Surrogate-model predictions

C2/m Ni3Sn4(100) on I4/mmm TiGa3(001) by ML-estimated r²SCAN+rVV10 → work of separation 2.79 J/m²
Fm-3m Pd(110) on P6/mmm HfB2(0001) by ML-estimated r²SCAN+rVV10 → work of separation 5.78 J/m²
P21/m ZrS3(001) on Fm-3m AgCl(100) by ML-estimated r²SCAN+rVV10 → work of separation 0.41 J/m²
I-42d SiO2(110) on R-3c GaF3(01-12) by ML-estimated r²SCAN+rVV10 → work of separation 2.67 J/m²